Calculated results with some random noise added

Calculations on a tin–gallium defect pair (Sn_Ge–Ga_Ge) in germanium with approximate HSE yield a pair binding energy ((Ga_Ge-Sn_Ge)′ from Ga_Ge′ + Sn_Ge×, energy released on pairing) of -0.09 eV. With approximate HSE, we obtain for a zinc–tin defect pair (Zn_Si–Sn_Si) in elemental silicon a pair binding energy (neutral defects, energy released on pairing) of 0.37 eV. With approximate HSE, we obtain for a fluorine–fluorine defect pair (F_O–F_O) in rutile titanium(IV) oxide (P4₂/mnm) (remark: sensitive to the host's soft mode) a pair binding energy ((F_O-F_O)•• from F_O• + F_O•, energy released on pairing) of -0.19 eV. Calculations on a lithium–carbon defect pair (Li_Al–C_N) in aluminium nitride with approximate HSE (remark: C_N–Li_Al(+4) can rearrange into a lower defect; C_N–Li_Al(+4) may not be converged; C_N–Li_Al(+3) can rearrange into a lower defect; C_N–Li_Al can rearrange into a lower defect) yield a transition level ε(+3/+4) measured from the VBM of 1.31 eV. Calculations on an oxygen–magnesium defect pair (O_N–Mg_B) in c-boron nitride with approximate HSE yield a pair binding energy (neutral defects, energy released on pairing) of 7.15 eV. With approximate HSE, we obtain for a boron–boron defect pair (B_Si–B_Si) in alpha-quartz silicon(IV) oxide (P3₂21) a pair binding energy ((B_Si-B_Si)′′ from B_Si′ + B_Si′, energy released on pairing) of -1.31 eV. Calculations on a germanium–calcium defect pair (Ge_Zr–Ca_Zr) in monoclinic zirconium oxide with approximate HSE (remark: the host may rearrange around Ca_Zr–Ge_Zr(0); the host may rearrange around Ca_Zr(0)) yield a pair binding energy (neutral defects, energy released on pairing) of 0.42 eV. Calculations on a boron–aluminum defect pair (B_C–Al_Si) in 3C-carborundum (F4̄3m) with approximate HSE yield a transition level ε(-1/0) measured from the VBM of 0.83 eV. Calculations on a tin–germanium defect pair (Sn_Ga–Ge_Ga) in β-gallia with approximate HSE yield a pair binding energy ((Ge_Ga-Sn_Ga)•• from Ge_Ga• + Sn_Ga•, energy released on pairing) of -0.62 eV. Calculations on a hydrogen–yttrium defect pair (Hᵢ–Y_Al) in α-aluminium oxide with approximate HSE yield a pair binding energy ((Y_Al-Hᵢ)• from Y_Al× + Hᵢ•, energy released on pairing) of 0.32 eV. With approximate HSE, we obtain for a vacancy–sulfur defect pair (V_Ga–S_P) in gallium monophosphide (remark: v_Ga can rearrange into a lower defect) a pair binding energy ((S_P-V_Ga)× from S_P• + V_Ga′, energy released on pairing) of 1.3 eV. With approximate HSE, we obtain for a vacancy–tungsten defect pair (V_O–W_Hf) in hafnium zirconate (Pc) (atomically ordered alloy) a transition level ε(+2/+3) measured from the VBM of 3.59 eV. With approximate HSE, we obtain for Li on Zn's site next to a vacancy of Zn in InGaZnO4 (P2/m) (an ordered alloy) (remark: the host may rearrange around Li_Zn–v_Zn(0)) a transition level ε(-2/0) measured from the VBM of 1.69 eV. With approximate HSE, we obtain for a nitrogen–nitrogen defect pair (Nᵢ–Nᵢ) in monoclinic hafnium dioxide a transition level ε(+2/+4) measured down from the CBM of 5.14 eV. Calculations on a titanium–carbon defect pair (Ti_Si–C_N) in β-trisilicon tetranitride with approximate HSE yield a transition level ε(-2/-1) measured from the VBM of 4.5 eV. With approximate HSE, we obtain for a hydrogen–nitrogen defect pair (Hᵢ–N_O) in hexagonal lanthanum(III) oxide a pair binding energy (n-type limit, EF = Ec, energy released on pairing) of -0.07 eV. With approximate HSE, we obtain for a fluorine–cadmium defect pair (Fᵢ–Cd_Ga) in gallium mononitride (remark: Cd_Ga–F_i(+1) can rearrange into a lower defect; Cd_Ga–F_i can rearrange into a lower defect; F_i can rearrange into a lower defect) a pair binding energy ((Cd_Ga-Fᵢ)• from Cd_Ga× + Fᵢ•, energy released on pairing) of 0.02 eV. With approximate HSE, we obtain for a silicon–hafnium defect pair (Si_Al–Hf_Al) in rhombohedral lanthanum aluminum oxide a pair binding energy (neutral defects, energy released on pairing) of 0.06 eV. Calculations on a nitrogen–boron defect pair (N_O–B_Si) in hafnon (hafnium(IV) silicate) with approximate HSE (remark: B_Si–N_O(+4) has rearranged away from the named sites) yield a transition level ε(+3/+4) measured from the VBM of 0.91 eV. Calculations on a silicon–germanium defect pair (Si_Y–Ge_Y) in C-type yttrium(III) oxide with approximate HSE yield a pair binding energy (neutral defects, energy released on pairing) of 3.2 eV. Calculations on F on O's site next to a vacancy of O in rutile SnO2 (P42/mnm) with approximate HSE yield a transition level ε(+1/+3) measured from the VBM of 1.98 eV. Calculations on a vacancy of S next to a vacancy of S in zinc-blende ZnS (F-43m) with approximate HSE yield a pair binding energy ((V_S-V_S)× from V_S× + V_S×, energy released on pairing) of 0.18 eV. With approximate r²SCAN, we obtain for diffusion of the Zn_In-V_In complex in bixbyite indium sesquioxide (Ia3̄) (charge state -4) (remark: The guest and the vacancy have formal charges of one sign, so they may repel, and be kept together only by the definition) a migration barrier for 3D diffusion of 2.33 eV. With approximate HSE, we obtain for an indium–chlorine defect pair (In_Zn–Cl_Se) in zinc monoselenide a pair binding energy ((Cl_Se-In_Zn)•• from Cl_Se• + In_Zn•, energy released on pairing) of -0.82 eV. With approximate HSE, we obtain for a tin–tin defect pair (Sn_C–Sn_C) in diamond (carbon) (remark: Sn_C–Sn_C(+2) may not be converged) a pair binding energy ((Sn_C-Sn_C)•• from Sn_C× + Sn_C× + 2 h⁺, energy released on pairing) of -1.23 eV. Calculations on diffusion of interstitial lanthanum in indium monophosphide (charge state +3) with approximate HSE yield a migration barrier for 3D diffusion of 0.64 eV. Calculations on a vacancy–phosphorus defect pair (V_Cd–P_Te) in cadmium(II) telluride with approximate HSE (remark: the host may rearrange around P_Te–v_Cd(-1); P_Te–v_Cd can rearrange into a lower defect) yield a transition level ε(-2/-1) measured down from the CBM of 0.36 eV. Calculations on diffusion of interstitial tin in zircon-type ZrSiO₄ (I4₁/amd) (charge state +4) with approximate r²SCAN (remark: In r2SCAN a form with the displaced host atom further from the guest, or the host further rearranged, lies up to 0.6 eV below the lowest compact form) yield an Em along [0 0 1] of 0.9 eV. With approximate HSE, we obtain for a vacancy–titanium defect pair (V_S–Ti_Mo) in 2H-molybdenum(IV) sulfide (P6₃/mmc) a transition level ε(-2/-1) measured down from the CBM of 0.67 eV. Calculations on Mn migration by the interstitial mechanism in Si2N2O (Cmc21) (orthorhombic, charge +2, unpaired electrons: 5) with approximate HSE yield an Em along [0 0 1] of 0.86 eV. Calculations on a vacancy–magnesium defect pair (V_O–Mg_Ti) in tetragonal strontium titanium oxide (I4/mcm) with approximate HSE (remark: sensitive to the host's soft mode; the perfect host can distort, which the reference lacks; the host may rearrange around Mg_Ti–v_O(+2); the host may rearrange around Mg_Ti(0)) yield a pair binding energy (Fermi level at the host's own trapped hole's level, energy released on pairing) of 0.12 eV. With approximate HSE, we obtain for a vacancy–gallium defect pair (V_O–Ga_Ge) in tetragonal germanium oxide a pair binding energy ((Ga_Ge-V_O)′ from Ga_Ge′ + V_O×, energy released on pairing) of 0.25 eV.